Values estimated by a neural network for known or invented materials:

ML-r2SCAN meta-GGA run on Ba2Ni3Al9 (#15) finished: unscreened plasma energy of free electrons = 2.59 eV
ML-r2SCAN meta-GGA run on NiSb3 (#221) finished: unscreened plasma energy of free electrons = 6.20 eV
ML-r2SCAN meta-GGA run on Ti4GaSn (Cm) finished: unscreened plasma energy of free electrons = 2.45 eV
ML-r2SCAN meta-GGA run on ScTiAl6 (P4/mmm) finished: unscreened plasma energy of free electrons = 5.00 eV
ML-r2SCAN meta-GGA run on Cu2CrGe (#225) finished: unscreened plasma energy of free electrons = 5.15 eV
ML-r2SCAN meta-GGA run on Al10V2Fe7Pd2Pt (#62) finished: unscreened plasma energy of free electrons = 2.51 eV
ML-r2SCAN+U run on Cr2(PO4)3 (#148) finished: unscreened plasma energy of free electrons = 0.93 eV
ML-r2SCAN meta-GGA run on Zr2Rh4Ni2Si (#139) finished: unscreened plasma energy of free electrons = 1.90 eV
ML-r2SCAN meta-GGA run on Co3Pd4Be5 (#123) finished: unscreened plasma energy of free electrons = 5.00 eV
ML-r2SCAN meta-GGA run on Ta2Mo2C3 (#12) finished: unscreened plasma energy of free electrons = 4.11 eV
ML-r2SCAN meta-GGA run on Sc2Pd3Au4 (#12) finished: unscreened plasma energy of free electrons = 4.16 eV
ML-r2SCAN meta-GGA run on CaGa2SnC (#123) finished: unscreened plasma energy of free electrons = 4.54 eV
ML-r2SCAN meta-GGA run on Cu2NiGe (#225) finished: unscreened plasma energy of free electrons = 7.72 eV
ML-r2SCAN meta-GGA run on La3ZrTiZn4 (#38) finished: unscreened plasma energy of free electrons = 2.22 eV
ML-r2SCAN meta-GGA run on LaMg2CuGa4 (R-3m) finished: unscreened plasma energy of free electrons = 4.33 eV
ML-r2SCAN meta-GGA run on TiCr2Ir3 (P2/c) finished: unscreened plasma energy of free electrons = 3.14 eV